Calculated results with some random noise added

1. monoclinic hafnium oxide in P2$_{1}$/c, monoclinic, missing Hf atom paired with S on the O site (V$_{Hf}$–S$_{O}$): approximate HSE06 (remark: S_O–v_Hf(0) can rearrange into a lower defect; S_O–v_Hf can rearrange into a lower defect) transition level below conduction band (0/-2) 3.13 eV
2. bixbyite indium oxide in Ia$\bar{3}$, cubic, Mg on the In site paired with F on the O site (Mg$_{In}$–F$_{O}$): approximate HSE06 binding energy (positive if they attract) (between neutral defects) 2.31 eV